Machine-learning estimates, not calculations

Formula & System & Theory & Binding energy (positive if they attract) (Be_Hf(0) + Sr_Hf(0) → Be_Hf–Sr_Hf(0)) [eV] \\
\hline
baddeleyite-type hafnium oxide & pair made of Be on the Hf site and Sr on the Hf site (Be_{Hf}–Sr_{Hf}) & surrogate hybrid DFT (HSE06) & 2.13 \\